Estimated by a model fitted to DFT

According to estimated HSE, Al on Zn's site next to interstitial C in zinc-blende ZnS in F-43m (remark: shallow levels aren't counted) has an acceptor ionization energy (0/-) of 2.11 eV.
At the ML-predicted HSE level, a nearest-neighbor As(N)–H(i) pair in w-aluminum nitride (remark: shallow levels aren't counted) shows a triple donor level (3+/2+) above E_v of 0.26 eV.
According to ML-estimated HSE, a nearest-neighbor F(C)–Ni(i) pair in 4H-silicon carbide (remark: shallow levels aren't counted) has a double donor level (2+/+) above E_v of 1.05 eV.
According to surrogate HSE, a nearest-neighbor C(S)–P(S) pair in 2H-tungsten disulfide in #194 (remark: shallow levels aren't counted) has a double acceptor level (-/2-) above E_v of 1.26 eV.